Machine-learning estimates for possibly hypothetical materials

When melt-quenched amorphous Si<sub>29.2</sub>Al<sub>10.8</sub>O<sub>30.6</sub>N<sub>29.4</sub> is calculated with ML-r²SCAN with HSE06's shift (remark: a learned potential made the glass; this method failed a lab check), the estimated band gap energy by the Tauc method is 5.21 eV. When Fm-3m ScAs(100) on F-43m CdSe(100) is calculated with ML-r²SCAN+rVV10 (remark: this method failed a lab check), the work of separation is 0.72 J m⁻². When the tetragonal PtCuGa<sub>4</sub> (110) surface (P4/mmm) is calculated with ML-DFT (r2SCAN), the WF is 4.55 eV. We ran ML-HSE06 + spin-orbit coupling on In0.1875Ga0.8125As/CdS on InP(001) (remark: this method failed a lab check) and found that its valence-band edge of the first layer above that of the second layer is 1.45 eV. We ran ML-r²SCAN+rVV10 on PdBr<sub>2</sub> (2L) (remark: this method failed a lab check) and found that its work of separation is 0.262 J m⁻². When triclinic Cu<sub>2</sub>Cl<sub>3</sub>F<sub>13</sub> (P-1) is calculated with ML-PBE0, the static ε<sub>r</sub> is 5.77. We ran ML-DFT (r2SCAN) on a neutral vacancy on the Sn sublattice in monoclinic TiRhSn (Cm) (μ_Sn at the Sn-rich limit) and found that its formation energy is 3.41 eV. We ran ML-HSE06 + spin-orbit coupling on the interface of Cd<sub>0.5625</sub>Hg<sub>0.4375</sub>S with GaSb, strained to InP (001) (remark: this method failed a lab check) and found that its conduction-band edge of the second layer above that of the first layer is 1.13 eV. When H in an interstitial position in tetragonal NaCuBeSnS<sub>4</sub> (I-4) is calculated with ML-r²SCAN+rVV10 with HSE06 band edges (remark: further charges may be stable), the (0/−1) thermodynamic transition level above the valence band edge is 1.57 eV. We ran ML-DFT (r2SCAN) on a neutral vacancy on the Te sublattice in cubic IrSbTe (P2<sub>1</sub>3) (μ_Te at the Te-rich limit) and found that its formation energy is 4.24 eV. When orthorhombic HfPdGa<sub>2</sub> (Cmcm) is calculated with ML-r²SCAN, from the Fermi surface, the mean free-carrier plasma frequency ω<sub>pl</sub> is 4.13 eV. When I41/amd TiO2(112) on Pbca ZnSb(001) is calculated with ML-r²SCAN+rVV10 (remark: this method failed a lab check), the work of separation is 0.43 J m⁻². We ran ML-HSE06 on a learned potential's paths on Sr migration by the vacancy mechanism in SrFe2O6 (P-31m) (charge: 2, path: the easiest) and found that its activation barrier for hopping is 2.10 eV. When ZnMnCr4S8 (F-43m) is calculated with ML-DFT (r2SCAN), the ΔH<sub>f</sub> is -1.10 eV atom⁻¹. We ran ML-DFT (r2SCAN) on the cubic Co<sub>2</sub>MoAu (110) surface (Fm-3m) and found that its E<sub>ads</sub>(S) from r2SCAN is -2.59 eV. When tetragonal ZnPt<sub>4</sub>CuGa<sub>2</sub> (P4/mmm) is calculated with ML-DFT (r2SCAN), the ΔH<sub>f</sub> is -0.55 eV atom⁻¹. When a Sb-on-Te antisite defect in rhombohedral CaLaSbTe (R3m) is calculated with ML-r²SCAN+rVV10 with HSE06 band edges (remark: further charges may be stable), the (0/−1) thermodynamic transition level above the valence band edge is 0.00 eV. We ran ML-r²SCAN with HSE06 band edges on a Ti atom occupying a Li lattice site in rhombohedral Li<sub>6</sub>IrO<sub>6</sub> (R-3) (remark: further charges may be stable) and found that its (0/−1) thermodynamic transition level above the valence band edge is 2.36 eV. We ran ML-r²SCAN+rVV10 on Cu<sub>3</sub>Au(111) on top of TiN(110) (rock salt type) (remark: this method failed a lab check) and found that its work of separation is 2.64 J m⁻². When interstitial K in La3Nd2Sm2Gd3Cl10O10 (I-4) is calculated with an ML model of the study of a defect (r²SCAN, against HSE06's band edges) (remark: further charges may be stable), the defect formation energy for a midgap Fermi level, minimized over the allowed atomic chemical potentials is 2.22 eV. We ran ML-r²SCAN+rVV10 with HSE06 band edges on monolayer HfSe2 on RuO2(110) (remark: this method failed a lab check) and found that its electron Schottky barrier is 0.70 eV. When amorphous Ga43Ta42Sr15 oxide is calculated with ML-DFT (r2SCAN) (remark: a learned potential made the glass), the estimated band gap including tail states is 3.86 eV. We ran ML-r²SCAN+U and HSE06 on triclinic SrNb<sub>4</sub>O<sub>8</sub> (P-1) and found that its static ε<sub>r</sub> is 18.8. When the (11-20) surface of Cs3EuHg12Sb12Os4 (R3m) is calculated with ML-r²SCAN+rVV10, the WF is 3.99 eV. When rhombohedral Sr<sub>2</sub>AuGe (R-3m) is calculated with ML-DFT (r2SCAN), the plasma energy ħω_p is 3.16 eV. When the interface of Hg<sub>0.0625</sub>Zn<sub>0.6875</sub>Cd<sub>0.25</sub>Se with Zn<sub>0.6875</sub>Mg<sub>0.3125</sub>Se<sub>0.5625</sub>Te<sub>0.4375</sub>, strained to GaAs (001) is calculated with ML-HSE06 + spin-orbit coupling (remark: this method failed a lab check), the conduction-band edge of the second layer above that of the first layer is 0.73 eV. When monolayer WS2 on MoSi2(110) is calculated with ML-r²SCAN+rVV10, the unrelaxed W<sub>sep</sub> is 0.65 J m⁻². When amorphous Si89La11 oxynitride with 5% N is calculated with an ML model of a learned potential, the density (d) is 2.71 g cm⁻³. When the interface of K<sub>0.5</sub>Na<sub>0.5</sub>Ta<sub>0.75</sub>Nb<sub>0.25</sub>O<sub>3</sub> with Ba<sub>0.5</sub>Sr<sub>0.5</sub>Zr<sub>0.25</sub>Ti<sub>0.75</sub>O<sub>3</sub>, strained to PbTiO<sub>3</sub> (001) is calculated with an ML model of a dielectric-dependent hybrid + spin-orbit coupling (remark: this method failed a lab check), the conduction-band edge of the second layer above that of the first layer is 0.05 eV. When a-SiO<sub>2</sub>/a-HfO<sub>2</sub> (oxide layer: 75% Nd + 25% Li) is calculated with ML-DFT (r2SCAN) (remark: a learned potential made the glass; this method failed a lab check; the HfO2 is largely crystalline), the ΔV<sub>T</sub> is -0.692 V. When the orthorhombic CsUOsO<sub>6</sub> (110) surface (Imma) is calculated with ML-DFT (r2SCAN), the ionization potential is 4.53 eV. We ran ML-DFT (r2SCAN) on orthorhombic La<sub>6</sub>CoSn<sub>2</sub>S<sub>14</sub> (Fdd2) and found that its m<sub>e</sub>* is 14.2 m0.